Wherever a method is named below, the value is a machine-learned estimate of what it would give, not a calculation or measurement. Some random noise has been added.

In ML-predicted r2SCAN, the segregation energy (energy change on moving the dopant from inside the semiconductor to its most stable interface site) associated with an interface between Zr3Si2 and Ge(111) containing a single C atom replacing Ge (remark: an idealized interface) is -2.5 eV.
Using ML-predicted HSE06, we find that the pair binding energy (energy of the isolated neutral defects minus that of the neutral pair) for the 1NN complex of H at a site normally held by Ge with Se substituting for Si in SiGe, ordered as zinc blende (the real alloy is random) is 2.9 eV.
The ML-predicted r2SCAN data give the solute segregation energy (energy with the dopant at its preferred interface site less that with it in the semiconductor) for the VGe2/Si(001) interface with the Sb_Si substitutional defect (remark: an idealized interface) as about -0.8 eV.
Next is La(001) in contact with Nb2C(01-11) (anti-CdI2 structure) across an interface containing a sheet density of 4.7e14 S atoms per cm² (remark: this method has passed no lab check, and failed one on pairs that react), where ML-predicted r2SCAN+rVV10 puts the relaxed separation work (lower of the values for leaving the impurity on the film or on the substrate) at 2.68 J/m2.
The short answer is that the ML-predicted HSE06 pair binding energy for Sn occupying one Sc site adjacent to Ru at a site normally held by Sc in bixbyite Sc2O3 (remark: all defects neutral) is 0.58 eV.
The pair binding energy (energy of the isolated neutral defects minus that of the neutral pair) that ML-predicted HSE06 assigns to the nearest-neighbour pair of a single Fe atom replacing Si and a single Na atom replacing Si in Si3N4 is 1.99 eV.
